Surrogate-model predictions

We ran surrogate r²SCAN+rVV10 on P4/nmm HfSiS(001) on Fd-3m Y2Ti2O7(100) (remark: this method failed a lab check: work of separation) and found that its work of separation is 1.21 J/m².
When hexagonal Be (10-11) deposited on cubic ScAl3 (110) is calculated with surrogate r²SCAN+rVV10, the work of separation is 2.66 J/m².
When W (110) (Im-3m) deposited on cubic HfMo2 (111) is calculated with surrogate r²SCAN+rVV10, the work of separation is 6.14 J/m².
We ran surrogate r²SCAN+rVV10 on tetragonal AlGaAs2 (100) [zincblende (110)] deposited on trigonal La2O3 (0001) and found that its work of separation is 0.98 J/m².
We ran surrogate r²SCAN+rVV10 on the VB (101)–Ru (0001) interface (remark: this method has passed no lab check, and failed one on pairs that react) and found that its work of separation is 4.8 J/m².
When hexagonal Ru (0001) deposited on orthorhombic RuB2 (100) is calculated with surrogate r²SCAN+rVV10, the work of separation is 4.54 J/m².
When cubic HoTl (111) deposited on tetragonal CuMnAs (001) is calculated with surrogate r²SCAN+rVV10, the work of separation is 2.65 J/m².
We ran surrogate r²SCAN+rVV10 on P6/mmm SrPd5(10-10) on Pnma NiGe(011) and found that its work of separation is 3.59 J/m².
We ran surrogate r²SCAN+rVV10 on hexagonal Hf5Ge3 (10-10) deposited on SiC (110) (F-43m) (remark: this method failed a lab check: work of separation) and found that its work of separation is 4.51 J/m².
When P63/mmc PtSb(10-10) on Pm-3m LaMg(110) is calculated with surrogate r²SCAN+rVV10, the work of separation is 2.59 J/m².
When tetragonal ZnSnAs2 (110) deposited on tetragonal SnF4 (001) is calculated with surrogate r²SCAN+rVV10, the work of separation is 0.34 J/m².
We ran surrogate r²SCAN+rVV10 on tetragonal Sr4As2O (001) deposited on cubic MgSc2S4 (100) and found that its work of separation is 0.72 J/m².
When cubic VTc (100) deposited on tetragonal WSi2 (001) is calculated with surrogate r²SCAN+rVV10, the work of separation is 5.05 J/m².
We ran surrogate r²SCAN+rVV10 on cubic NbIr3 (110) deposited on orthorhombic CaZrO3 (010) (remark: this method failed a lab check: work of separation) and found that its work of separation is 2.38 J/m².
We ran surrogate r²SCAN+rVV10 on cubic C (111) deposited on orthorhombic Ca2Si (100) and found that its work of separation is 1.78 J/m².
We ran surrogate r²SCAN+rVV10 on I4/mmm TiH2(112) on Fm-3m BaSe(100) (remark: this method failed a lab check: work of separation) and found that its work of separation is 1.05 J/m².